Machine-learning estimates, not calculations

Q: What does ML-estimated r2SCAN+rVV10 give for cubic TiRu (110) on cubic TiW (100) [bcc (100)]?
A: The work of separation is 4.5 J/m².

Q: What does ML-estimated r2SCAN+rVV10 give for Cmcm Nb2B3(010) on Pmn21 WTe2(001)?
A: The work of separation is 1.7 J/m².